Learned estimates of DFT results (not first-principles results).

Task: estimate the ML-r²SCAN result for Pd8CuGa2 (Immm).
Answer: Young's modulus 128 GPa